Q: What does ML-r2SCAN+U give for LiInMo3O8 in #156?
A: The h⁺ polaron binding energy is 191 meV.

Q: What does ML-DFT (r2SCAN) give for GeH14C24O5 in #2?
A: The h⁺ polaron binding energy is 106 meV.

Task: estimate the ML-DFT (r2SCAN) result for MnGaO2 in #33.
Answer: h⁺ polaron binding energy 183 meV

Task: estimate the ML-r2SCAN+rVV10 and r2SCAN result for Ba6Te3O2S in #12.
Answer: h⁺ polaron binding energy 79 meV

Task: estimate the ML-DFT (r2SCAN) result for CaSc2TiO6 in R3.
Answer: h⁺ polaron binding energy 378 meV

Task: estimate the ML-DFT (r2SCAN) result for stannite Ag2ZnSiS4.
Answer: h⁺ polaron binding energy 44 meV

Task: estimate the ML-r2SCAN+rVV10 and r2SCAN result for ScAsS3 in #6.
Answer: h⁺ polaron binding energy 40 meV

Task: estimate the ML-r2SCAN+rVV10 and r2SCAN result for Sr6Li4Si2Pb3S2O8 in #62.
Answer: h⁺ polaron binding energy 103 meV

Q: What does ML-DFT (r2SCAN) give for Sr2AgInS4 in #123?
A: The h⁺ polaron binding energy is 62 meV.

Q: What does ML-DFT (r2SCAN) give for Sr3CoON2 in #125?
A: The h⁺ polaron binding energy is 136 meV.

Q: What does ML-r2SCAN+rVV10 and r2SCAN give for NaCdInS3 in #14?
A: The h⁺ polaron binding energy is 80 meV.

Task: estimate the ML-DFT (r2SCAN) result for Zn3Si3As4P2 in #115.
Answer: h⁺ polaron binding energy 5.7 meV

Q: What does ML-DFT (r2SCAN) give for Na3CrO4F in P-43m?
A: The h⁺ polaron binding energy is 390 meV.

Q: What does ML-r2SCAN+rVV10 and r2SCAN give for Sr6TeSe3S2 in #12?
A: The h⁺ polaron binding energy is 58 meV.

Q: What does ML-r2SCAN+rVV10 and r2SCAN give for Cd3Te2S in #9?
A: The h⁺ polaron binding energy is 19.2 meV.

Task: estimate the ML-DFT (r2SCAN) result for La2TeSCl2 in #194.
Answer: h⁺ polaron binding energy 65 meV

Q: What does ML-DFT (r2SCAN) give for YAuSe2 in P-421m?
A: The h⁺ polaron binding energy is 24.5 meV.

Task: estimate the ML-DFT (r2SCAN) result for Y2MoN4 in #62.
Answer: h⁺ polaron binding energy 124 meV

Q: What does ML-r2SCAN+rVV10 and r2SCAN give for CsHoSe2 in P63/mmc?
A: The h⁺ polaron binding energy is 57 meV.

Task: estimate the ML-DFT (r2SCAN) result for Li6MoN4 in #137.
Answer: h⁺ polaron binding energy 169 meV

Q: What does ML-DFT (r2SCAN) give for Ni4Al2O7 in #194?
A: The h⁺ polaron binding energy is 222 meV.

Task: estimate the ML-DFT (r2SCAN) result for CaNiO2 in #146.
Answer: h⁺ polaron binding energy 275 meV

Task: estimate the ML-r2SCAN+rVV10 and r2SCAN result for Pb15ZrO17 in #25.
Answer: h⁺ polaron binding energy 118 meV

Task: estimate the ML-DFT (r2SCAN) result for Na2Se in #225.
Answer: h⁺ polaron binding energy 132 meV